Learned estimates of DFT results for materials that may not exist (not first-principles results).

LaRhO3(001) [Pnma]/CaMg2Bi2(0001) [P-3m1] interface by ML-r2SCAN+rVV10 (remark: this method failed a lab check) => work of separation W_sep 1.83 J m-2
CoSn(10-10) [P6/mmm]/CuGaSe2(101) [I-42d] interface by ML-r2SCAN+rVV10 (remark: this method failed a lab check) => work of separation W_sep 1.48 J m-2
Nb4AlC3(0001) [P6_3/mmc]/ZnS(10-10) [P6_3mc] interface by ML-r2SCAN+rVV10 (remark: this method failed a lab check) => work of separation W_sep 2.18 J m-2
Fd-3m La2Zr2O7(110) on P63/mmc AuSn(0001) by ML-r2SCAN+rVV10 (remark: this method failed a lab check) => work of separation W_sep 0.77 J m-2